# Approximate values from a learned model (not first-principles results)

hexagonal Rh2Sn3Sc2Lu (space group No. 189) by ML-r²SCAN => plasma frequency ω_p 3.48 eV